Output of a DFT surrogate for known or invented materials (not simulated directly).

With ML-r²SCAN with HSE06 band edges, we obtain for Se on F's site in Mg2NF (I41/amd) (remark: further charges may be stable) a transition level above valence band (0/-1) of 1.33 eV. Calculations on Fe₃Ni₃O₁₄SbSi₂ (P1̄, No. 2) with ML-r²SCAN+U and HSE06 yield an electronic permittivity of 3.95. With ML-DFT-r2SCAN, we obtain for the Al-Ga-Ag-Sn compound Al₉Ga₈Ag₄Sn₃ (I4mm, No. 107) a formation energy of 0.07 eV/atom. With an ML model of a learned potential, we obtain for amorphous S₀.₆₂Ge₀.₂Si₀.₀₈Se₀.₀₇Sb₀.₀₃ a density of 2.43 g/cm³. Calculations on K2GeTe4 (P21/c) with ML-DFT-HSE06 yield a predicted band gap of 1.72 eV. With ML-DFT-r2SCAN, we obtain for Ag₃Al₅Au₉LaPt₆ (Cmmm, No. 65) a bulk modulus of 151 GPa. Calculations on the interface of In₀.₅Ga₀.₅As₀.₉₃₇₅P₀.₀₆₂₅ with MgSe on a (110) In₀.₃₁₂₅Al₀.₆₈₇₅P substrate with ML-HSE06 + SOC (remark: this method failed a lab check) yield a hole barrier from the first layer into the second of 1.94 eV. Calculations on amorphous Sc₀.₅₉Nb₀.₂₁Li₀.₁Mg₀.₁O₁.₅₆ with ML-r²SCAN+rVV10 (remark: a learned potential made the glass) yield a formation energy of -3.39 eV/atom.